Learned estimates of DFT results for real and hypothetical materials (not first-principles results)

YGa2/3C-SiC(110) interface by ML-r²SCAN with HSE06 band edges (remark: this method failed a lab check) -> Schottky barrier to the conduction band 0.73 eV